Machine-learning estimates, not calculations

Cd (0001) coating on baddeleyite-type ZrO2 (−111); surrogate r2SCAN+rVV10 (remark: this method failed a lab check: a work of adhesion's change between two substrates); work of separation 0.55 J/m²
Ti (0001) coating on polar orthorhombic hafnia-type HfO2 (210); surrogate r2SCAN+rVV10 (remark: this method failed a lab check: a work of adhesion's change between two substrates); work of separation 2.51 J/m²
La (001) coating on Ni2Si (100); surrogate r2SCAN+rVV10 (remark: this method has passed no lab check, and failed one on pairs that react); work of separation 3.2 J/m²
cubic Ir (100) covered by tetragonal InBi (001); surrogate r2SCAN+rVV10; work of separation 3.08 J/m²